ML-r²SCAN gives amorphous SiO₂/HfO₂ with a mixed-oxide dipole layer (75% Nb, 25% Po) (remark: a learned potential made the glass; this method failed a lab check; the HfO2 is largely crystalline) a threshold shift of -0.65 V.
ML-r²SCAN predicts that amorphous SiO₂/HfO₂ with a mixed-oxide dipole layer (75% Sc, 25% Gd) (remark: a learned potential made the glass; this method failed a lab check; the HfO2 is largely crystalline) has a threshold shift of -0.21 V.
ML-r²SCAN gives amorphous SiO₂/HfO₂ with a mixed-oxide dipole layer (50% In, 50% Tm) (remark: a learned potential made the glass; this method failed a lab check; the HfO2 is largely crystalline) a threshold shift of -0.17 V.
ML-r²SCAN gives amorphous SiO₂/HfO₂ with a mixed-oxide dipole layer (75% Cs, 25% Mg) (remark: a learned potential made the glass; this method failed a lab check; the HfO2 is largely crystalline) a threshold shift of -1.87 V.
ML-r²SCAN gives amorphous SiO₂/HfO₂ with a mixed-oxide dipole layer (75% Mg, 25% P) (remark: a learned potential made the glass; this method failed a lab check; the HfO2 is largely crystalline) a threshold shift of -0.31 V.
ML-r²SCAN predicts that amorphous SiO2/HfO2 with an oxide layer of 75% Ac and 25% Li (remark: a learned potential made the glass; this method failed a lab check; the HfO2 is largely crystalline) has a threshold shift of -0.70 V.
ML-r²SCAN predicts that amorphous SiO₂/HfO₂ with a mixed-oxide dipole layer (50% Ag, 50% P) (remark: a learned potential made the glass; this method failed a lab check; the HfO2 is largely crystalline) has a threshold shift of -0.86 V.
ML-r²SCAN gives amorphous SiO₂/HfO₂ with a mixed-oxide dipole layer (75% Te, 25% Y) (remark: a learned potential made the glass; this method failed a lab check; the HfO2 is largely crystalline) a threshold shift of -0.69 V.